compound	space group	functional	remark	highest Γ-point phonon frequency [1/cm]
O13H14Cl2IrN2	Imm2	ML-r²SCAN+rVV10	without LO-TO splitting	3775
Tb2MgTiO6	P21/c	ML-r²SCANh	without LO-TO splitting	708
monoclinic ScSe3	P2_1/m	ML-r²SCAN+rVV10	without LO-TO splitting	314
cubic AgMoO3	Pm-3m	ML-DFT-r2SCAN	without LO-TO splitting	628
La6Ni2Sb5Te5O12	C2/m	ML-r²SCAN+rVV10	without LO-TO splitting	586
tetragonal Ge2K4O9Zr2	I4	ML-DFT-HSE06	without LO-TO splitting	859
CsInBi2Sb2	Pnma	ML-DFT-r2SCAN	without LO-TO splitting	170
orthorhombic CuPtSbSe3	P2_12_12_1	ML-r²SCAN+rVV10	without LO-TO splitting	248
cubic InRh5S8	F-43m	ML-r²SCAN+rVV10	without LO-TO splitting	394
SrMgCrF7	P21/c	ML-r²SCAN+U	without LO-TO splitting	635
rhombohedral As2HgLi4	R-3m	ML-r²SCAN+rVV10	without LO-TO splitting	414
monoclinic Ca2O6RhZr	P2_1/c	ML-DFT-r2SCAN	without LO-TO splitting	751
orthorhombic BBa2ClN2	Pnma	ML-DFT-r2SCAN	without LO-TO splitting	1782
cubic BaIrLuO6Rb	F-43m	ML-DFT-r2SCAN	without LO-TO splitting	776
Ti3AlSi2Ni2Pd	P1	ML-DFT-r2SCAN	without LO-TO splitting	414
tetragonal CrFeTiV	P4mm	ML-DFT-r2SCAN	without LO-TO splitting	309
BaPbCu2F8	I422	ML-DFT-r2SCAN	without LO-TO splitting	487
orthorhombic Ba2HfSe5Zn	Cmc2_1	ML-DFT-r2SCAN	without LO-TO splitting	250
rhombohedral CdMgTe2	R3m	ML-r²SCAN+rVV10	without LO-TO splitting	254
tetragonal Mg8Nb18O39Rh2Yb3	I4/mmm	ML-DFT-r2SCAN	without LO-TO splitting	716
triclinic Tb2SnH18C16Br5	P-1	ML-r²SCAN+rVV10	without LO-TO splitting	3097
monoclinic Li3O4Sb	Cc	ML-DFT-r2SCAN	without LO-TO splitting	730
YZr3F15	C2/m	ML-DFT-r2SCAN	without LO-TO splitting	648
InGeSiSb	Pmn21	ML-r²SCAN+rVV10	without LO-TO splitting	381